A fitted model's guesses for materials that may not exist (not simulated directly)

Compound & Symmetry & System & Method & Four phonon percent of heat carrying phonons scattering \\
\hline
Cs4SrLa3MgAlO10 & Amm2 & at 300 K & ML-r2SCAN meta-GGA & 10.5 \\
RbMgZn3As2P & P4/mmm & at 300 K & ML-r²SCAN+rVV10 & 14.6 \\
vanadium oxydifluoride (VOF2) & C2, #5 & at 300 K & ML-r²SCAN+rVV10 & 12.2 \\
Sr6Mn5Fe4Co2O20 & Cm, #8 & at 300 K & ML-r²SCAN+U & 10.9 \\